# Estimates from a network trained on simulations for known or invented materials (not simulated directly)

| crystal | symmetry | system | theory | remark | result |
|---|---|---|---|---|---|
| AlN (10$\bar{1}$0)–Pt$_{2}$Si interface | - | - | ML-r2SCAN with HSE06 band edges | this method failed a lab check | Schottky barrier height for electrons 2.56 eV |
| Si$_{0.76}$Y$_{0.24}$O$_{1.061}$N$_{0.546}$ glass | - | - | ML-HSE06 hybrid DFT | a learned potential made the glass | predicted E$_{g}$ (with band tails) 4.55 eV |
| 88.7Ga$_{2}$O$_{3}$·11.3SrO glass | - | - | ML-HSE06 hybrid DFT | a learned potential made the glass | predicted E$_{g}$ (with band tails) 4.10 eV |
| Hf$_{7}$Ca$_{2}$O$_{16}$ | No. 148 | neutral Hf monovacancy, in the hafnium-rich limit | ML-r2SCAN meta-GGA | - | energy of formation 15.18 eV |
| ScSiO2N | Pna21 | N on O's site | ML-r2SCAN with HSE06 band edges | further charges may be stable | (0/-) defect level above the top of the valence band 1.37 eV |
| Ti$_{0.61}$Si$_{0.33}$Ta$_{0.06}$O$_{1.881}$N$_{0.099}$ glass | - | - | an ML model of a learned potential | - | ρ$_{mass}$ 3.71 g/cm^3 |
| N$_{2}$MnGa (100) | No. 216 | - | ML-r2SCAN meta-GGA | - | surface energy per unit area 1.33 J m-2 |
| CdZn$_{8}$Na$_{7}$OF$_{23}$ (10$\bar{1}$) | No. 6 | - | ML-r2SCAN+rVV10 | - | surface energy per unit area 0.74 J m-2 |
| bcc Cr | - | Sr as a dilute alloying solute | ML-r2SCAN meta-GGA | - | solution energy referenced to the solute's elemental chemical potential 5.48 eV |
| 2L-PbAs$_{2}$Se$_{4}$ | - | - | ML-r2SCAN+rVV10 | this method failed a lab check | reversible work of separation per unit interface area 0.323 J m-2 |
| cubic CdS (110) with an α-Ti$_{3}$AlC$_{2}$ (0001) overlayer | - | - | ML-r2SCAN+rVV10 with HSE06 band edges | this method failed a lab check | Schottky barrier height for electrons -0.12 eV |
| Nb$_{4}$Sr$_{3}$O$_{8}$Te | No. 11 | - | ML-r2SCAN meta-GGA | - | modulus of rigidity (G) 59 GPa |
| 4H-SiC covered by B$_{0.7}$Zn$_{0.3}$O$_{1.84}$N$_{0.2}$ | - | - | ML-r2SCAN with hybrid band edges | a learned potential made the glass; this method failed a lab check | electron tunneling barrier 1.78 eV |
| Ta$_{3}$Ge$_{2}$C (01$\bar{1}$8) | No. 160 | - | an ML model of the study of adsorption in HSE06 (starting from r2SCAN's structures) | - | H adsorption energy (HSE06) -0.77 eV |
| NpLi$_{2}$Cs$_{2}$Se$_{4}$ | No. 12 | - | ML-r2SCAN+rVV10, without spin-orbit coupling, over all directions | - | electron effective mass 7.8 mₑ |
| Cd2ZnTe3 | Imm2 | - | ML-r2SCAN and r2SCAN+rVV10 | - | static k value 10.4 |